Surrogate-model predictions:

With ML-r2SCAN, we obtain for amorphous Y47Co44B9 oxynitride with 50% N (remark: a learned potential made the glass) a static dielectric constant of 18.8. With ML-r2SCAN+rVV10, we obtain for Fm-3m AgCl(100) on I-42d CuInSe2(101) (remark: this method failed a lab check) a work of separation of 0.57 J/m². Calculations on the hafnium oxide–crystalline Ta₃NbC₄ interface with ML-r2SCAN (remark: a learned potential made the glass; this method failed a lab check) yield an effective work function of 3.95 eV. Calculations on Zn₆WAg in P6̄m2, no. 187 with ML-r2SCAN yield a bulk modulus of 127 GPa.